Q: What does ML-r²SCAN give for zinc silicon oxide glass (Zn0.53Si0.47O1.47) (remark: a learned potential made the glass)?
A: The static dielectric constant is 7.7.

Q: What does ML-r²SCAN give for amorphous Si85Mg15 oxynitride with 33% N (remark: a learned potential made the glass)?
A: The static dielectric constant is 6.35.

Q: What does ML-r²SCAN give for SiZrBON glass (33.6 at.% Si, 1.9 at.% Zr, 1.9 at.% B, 40.8 at.% O and 21.9 at.% N) (remark: a learned potential made the glass)?
A: The static dielectric constant is 5.77.

Q: What does ML-r²SCAN give for amorphous Sb30Ge5Se54Te11 (remark: a learned potential made the glass)?
A: The static dielectric constant is 25.2.

Task: estimate the ML-r²SCAN result for tantalum titanium hafnium germanium oxide glass (Ta0.33Ti0.31Hf0.27Ge0.09O2.165) (remark: a learned potential made the glass).
Answer: static dielectric constant 19.2

Task: estimate the ML-r²SCAN result for amorphous Si57Ni43 oxide (remark: a learned potential made the glass).
Answer: static dielectric constant 6.04

Task: estimate the ML-r²SCAN result for amorphous Si43Ga32Hf25 oxynitride with 15% N (remark: a learned potential made the glass).
Answer: static dielectric constant 9.8

Q: What does ML-r²SCAN give for amorphous In24Se49W27 (remark: a learned potential made the glass)?
A: The static dielectric constant is 19.2.

Task: estimate the ML-r²SCAN result for Al-Sr-Ta-O glass (cation ratio Al:Sr:Ta = 77:15:8) (remark: a learned potential made the glass).
Answer: static dielectric constant 9.8

Q: What does ML-r²SCAN give for Ge-S-Ag glass (43 at.% S and 12 at.% Ag, balance Ge) (remark: a learned potential made the glass)?
A: The static dielectric constant is 21.6.

Q: What does ML-r²SCAN give for Zr/Ti-doped SiO2 glass (17 cation % Zr and 7 cation % Ti) (remark: a learned potential made the glass)?
A: The static dielectric constant is 5.66.

Q: What does ML-r²SCAN give for As-Te-In glass (26 at.% Te and 11 at.% In, balance As) (remark: a learned potential made the glass)?
A: The static dielectric constant is 22.0.

Q: What does ML-r²SCAN give for amorphous Ti68Te27B5 oxide (remark: a learned potential made the glass)?
A: The static dielectric constant is 25.2.

Q: What does ML-r²SCAN give for yttrium tantalum silicon aluminum oxide glass (Y0.4Ta0.39Si0.18Al0.03O1.98) (remark: a learned potential made the glass)?
A: The static dielectric constant is 15.4.

Q: What does ML-r²SCAN give for tantalum boron tellurium oxide glass (Ta0.41B0.32Te0.27O2.045) (remark: a learned potential made the glass)?
A: The static dielectric constant is 14.4.

Q: What does ML-r²SCAN give for Ge-As-Se-Te glass (37 at.% As, 17 at.% Se and 7 at.% Te, balance Ge) (remark: a learned potential made the glass)?
A: The static dielectric constant is 20.6.

Q: What does ML-r²SCAN give for La-Ca-O glass (cation ratio La:Ca = 85:15) (remark: a learned potential made the glass)?
A: The static dielectric constant is 24.6.

Q: What does ML-r²SCAN give for Si-Hf-O glass (cation ratio Si:Hf = 53:47) (remark: a learned potential made the glass)?
A: The static dielectric constant is 8.6.

Q: What does ML-r²SCAN give for Se-As-Si glass (22 at.% As and 7 at.% Si, balance Se) (remark: a learned potential made the glass)?
A: The static dielectric constant is 8.9.

Task: estimate the ML-r²SCAN result for amorphous Mo79Sn9Ga7In5 oxide (remark: a learned potential made the glass).
Answer: static dielectric constant 11.8

Task: estimate the ML-r²SCAN result for amorphous Ge97Mg3 oxynitride with 17% N (remark: a learned potential made the glass).
Answer: static dielectric constant 7.41

Task: estimate the ML-r²SCAN result for HfSiON glass (21.4 at.% Hf, 13.1 at.% Si, 58.3 at.% O and 7.2 at.% N) (remark: a learned potential made the glass).
Answer: static dielectric constant 12.8

Q: What does ML-r²SCAN give for Y-doped B2O3 glass (8 cation % Y) (remark: a learned potential made the glass)?
A: The static dielectric constant is 4.68.

Task: estimate the ML-r²SCAN result for hafnium tantalum oxide glass (Hf0.51Ta0.49O2.245) (remark: a learned potential made the glass).
Answer: static dielectric constant 18.6